# Values estimated by a neural network for real and hypothetical materials (not first-principles results)

* cubic NbC(100) grown on cubic ZnSe(110): ML-r2SCAN+rVV10 shortest film–substrate distance 2.2 Å